* Zn2O3H3Br (space group P2_1/m, no. 11): ML-r²SCAN+rVV10 widest phonon gap 2656 cm-1
* Rh3Y (space group R-3m, no. 166): ML-r²SCAN widest phonon gap 5 cm-1
* Li2TiO3 (space group C2/m): ML-r²SCAN widest phonon gap 0 cm-1
* Rb2Zn(SeO3)2 (space group R-3m): ML-r²SCAN widest phonon gap 191 cm-1